Estimates, from a fitted model

Columns: ML-estimated polycrystalline Young's modulus [GPa]; ML-estimated formation energy [eV per atom]; ML-estimated bulk modulus [GPa]; ML-estimated thermal conductivity λ [W/(m K)]; ML-estimated Debye temperature [K]
Ni4Sb6.77Sn5.23 = 111 -0.22 90 26 252
CIrZr2 = 210 -0.91 190 17 352
TiGe = 196 -0.68 130 7.8 473
CaTaNbN3 = 405 -1.48 250 21 583
Y0.8Au0.2 = 62 -0.42 54 2.0 210
Ta0.108Y0.432Fe0.37Al0.09 = 90 -0.15 80 2.0 277
Cu3Ir3H16N2 = 62 -0.04 51 2.0 302
Mn0.06Sc0.94C0.97 = 243 -0.69 160 13 698
Ba0.92Ni4Sn7.72Sb4.28 = 107 -0.33 80 18 264
V4Ni4Ge7 = 205 -0.31 150 3.0 413
BaMg2N2 = 144 -0.85 80 4.4 447
NiAl2C2 [P-3m1] = 214 -0.20 160 23 587
Ba2WO4 = 147 -2.76 120 6.6 337
PbO1.218Se0.75 = 46.9 -0.95 50 1.3 172
Zr1.4Ni2Sn1.6 = 182 -0.63 140 11 352
Hf0.2Nb0.8B2 = 540 -0.79 280 75 800
Ti3Si0.27Ge0.73C2 = 317 -0.90 180 33 730
SrCdSn = 65 -0.52 40 1.7 224
H30C25SeN2 = 12.3 0.02 10 3.0 283
SiMo4 [C2/m] = 342 -0.24 260 28 473
Zr2Ge0.12As0.88C = 247 -1.18 160 15 469
BaGe3S4 = 46.3 -0.85 34 0.9 241
CaHfScNbTiC5 [Fm-3m] = 309 -0.72 180 15 599
Hf0.33Nb0.67 = 75 -0.05 140 17 185